Estimates, from a fitted model

For each compound: ML-estimated bandgap [eV]; ML-estimated thermal conductivity [W/(m K)]
Pb0.89Ba0.11TiO3 is 3.59 2.18
H5PbC1.7F0.3SIN6 is 2.79 1.14
Ag2Ni0.03Zn0.97SnS4 is 1.90 0.98
Gd0.94Ho0.06P5 is 0.74 3.19
Rb0.5K1.5Te is 2.64 1.74
BaTlBiS3 is 1.55 0.51
V0.8Bi0.2PO4 is 1.90 3.32
Mn0.8Mg0.2CaTa2O7 is 3.10 1.91
Li2Ge2Te3O11 is 4.32 2.17
Ag2BiP2S7 is 1.78 0.54
NaTa4N7 is 1.62 7.2
BeO0.75Se0.25 is 4.90 21.2
Sr2MgAs2O8 is 5.27 1.95
Cs6Ta3.58Nb0.42S22 is 2.00 0.82
Eu(CeSe2)2 is 1.49 1.04
CsDyCdTe3 is 1.79 0.67